Approximate values: calculated results with some random noise added.

The table lists the approximate hybrid DFT (HSE06) interfacial segregation energy relative to bulk InP for an interstitial hydrogen atom at the interface of In0.5Ga0.5As grown on (001)-oriented InP (areal density 1.43 × 10¹⁴ cm⁻²) as about 0.01 eV.
System: Fm-3m Th(100) on I-42m Zr3GeO8(001) (remark: this method failed a lab check: a barrier's change between two metals on one substrate); functional: approximate r²SCAN+rVV10 with HSE06 band edges; φBn: about 1.5 eV.
The conduction band offset ΔEc (positive if lower in PbI2) for GaGeTe on PbI2, according to approximate r²SCAN+rVV10 with HSE06 band edges, is about 0.90 eV.
Note on the crystalline AgW/a-Al2O3 interface, interfacial oxygen 4.5 nm⁻² (remark: a learned potential made the glass): W_sep (unrelaxed) with approximate DFT (r2SCAN) is about 2.37 J m-2.
For a system consisting of the hydrogen-vacancy pair (H_i–v_N) in wurtzite GaN (remark: the atom fills the vacancy), the approximate hybrid DFT (HSE06) trap depth Ec − Et (0/2+) is about 1.0 eV.
Question: For the tellurium-carbon pair (Te_As–C_As) in CuAu-I ordered In0.5Ga0.5As (P-4m2, compositionally ordered alloy), what is the binding energy Eb for neutral pair from neutral constituents (energy cost of separating the pair) in approximate hybrid DFT (HSE06)? Answer: about 0.65 eV.
When orthorhombic CaZrO3(001) on top of cubic InP(110) is treated with approximate r²SCAN+rVV10 with HSE06 band edges, the conduction band offset ΔEc (positive if lower in InP) is about 0.99 eV.
The approximate DFT (r2SCAN) functional places the interfacial segregation energy relative to bulk Si0.25Ge0.75 for interstitial oxygen at the interface of germanium grown on (001)-oriented Si0.25Ge0.75 (areal density 1.59 × 10¹⁴ cm⁻²) (remark: the alloy is an ordered stand-in) at 0.0 eV.
For the ΔE (substituting for Ga in bulk GaAs, relative to the main interface site) for manganese sitting on gallium or indium sites where the In0.5Ga0.5P layer meets the underlying GaAs(001) (areal density 1.56 × 10¹⁴ cm⁻²), the approximate DFT (r2SCAN) value is 0.20 eV.
The trap level Et − Ev (5-/3-) obtained with approximate hybrid DFT (HSE06) for the silicon-fluorine pair (Si_Hf–F_O) in ordered Hf0.5Zr0.5O2 (Pc, compositionally ordered alloy) (remark: some electrons of F_O–Si_Hf(-3) may be the host's own; some electrons of F_O–Si_Hf(-5) may be the host's own; F_O–Si_Hf(-5) may not be converged) is 5.41 eV.
The short answer is that the approximate r²SCAN+rVV10 with HSE06 band edges φBn for the orthorhombic TiGe2(010)/cubic SrS(100) interface (remark: this method failed a lab check: a barrier's change between two metals on one substrate) is about 1.2 eV.
